Crystal; Symmetry; Method; Second-order elastic constant C12 [GPa]
Mg3Au2Al4; C2/m; ML-r²SCAN; 59